Crystal; Symmetry; Theory; Bulk modulus B_0 [GPa]
Y4AgAl3; P4/mmm, no. 123; ML-r2SCAN; 67